Values estimated by a neural network for real and hypothetical materials.

With ML-HSE06, we obtain for AlCoF6 (space group P-1) a refractive index anisotropy (Δn) of 0.04.

Calculations on Ba8Bi3In4O9P (space group Amm2) with ML-HSE06 yield a refractive index anisotropy (Δn) of 0.72.

Calculations on AuSnZr (space group F-43m) with ML-HSE06 yield a refractive index anisotropy (Δn) of 0.01.

With ML-HSE06, we obtain for Y2CdSe4 (space group Fd-3m) a refractive index anisotropy (Δn) of 0.00.

Calculations on ScFeCu3Si2O9 (space group P2/c) with ML-r2SCAN+U and HSE06 yield a refractive index anisotropy (Δn) of 0.13.

With ML-HSE06, we obtain for Li6Ge3Pb3Se8S4 (space group I-42m) a refractive index anisotropy (Δn) of 0.07.

With ML-r2SCAN and HSE06, we obtain for B8Ba3BiMn2O10 (space group P2_1) a refractive index anisotropy (Δn) of 0.12.

Calculations on NaSiO3 (space group I41/a) with ML-r2SCANh, of the electrons alone, at long wavelengths yield a refractive index anisotropy (Δn) of 0.03.

With ML-r2SCAN+U and HSE06, we obtain for Co2GeMn2O12S2 (space group P1) a refractive index anisotropy (Δn) of 0.03.

Calculations on NaAsF6 (space group Fm-3m) with ML-HSE06 yield a refractive index anisotropy (Δn) of 0.00.

With ML-r2SCAN, of the electrons alone, at long wavelengths, we obtain for Li2BiSbSe4 (space group C2) a refractive index anisotropy (Δn) of 0.61.

With ML-HSE06, we obtain for Ag2Co3(As2O7)2 (space group P-1) a refractive index anisotropy (Δn) of 0.04.

With ML-r2SCAN0, of the electrons alone, at long wavelengths, we obtain for potassium hexafluorohafnate (space group P-3m1) a refractive index anisotropy (Δn) of 0.02.

Calculations on Ag2GdLiO8V2 (space group P-3) with ML-HSE06 yield a refractive index anisotropy (Δn) of 0.04.

With ML-HSE06, we obtain for AlFe10O30Ti6V (space group Fmm2) a refractive index anisotropy (Δn) of 0.08.

With ML-HSE06, we obtain for O15PdSn2Ta4 (space group C222_1) a refractive index anisotropy (Δn) of 0.11.

With ML-HSE06, we obtain for YAuS2 (space group P63/mmc) a refractive index anisotropy (Δn) of 0.30.

Calculations on Bi2O4Pb (space group P2_1) with ML-r2SCANh, of the electrons alone, at long wavelengths yield a refractive index anisotropy (Δn) of 0.09.

With ML-r2SCAN and HSE06, we obtain for Ba2BiCuO6 (space group Fm-3m) a refractive index anisotropy (Δn) of 0.02.

With ML-HSE06, we obtain for Ca2Se3 (space group Cc) a refractive index anisotropy (Δn) of 0.50.

Calculations on Ba2Cu2S5Th (space group C2/m) with ML-HSE06 yield a refractive index anisotropy (Δn) of 0.17.

With ML-HSE06, we obtain for Ge2Hg3Lu2O10 (space group Fd-3m) a refractive index anisotropy (Δn) of 0.00.

Calculations on AlF6NiRb (space group P-3m1) with ML-HSE06 yield a refractive index anisotropy (Δn) of 0.02.

With ML-r2SCAN and r2SCAN+rVV10, we obtain for Ba2Sr3CaS6 (space group P212121) a refractive index anisotropy (Δn) of 0.00.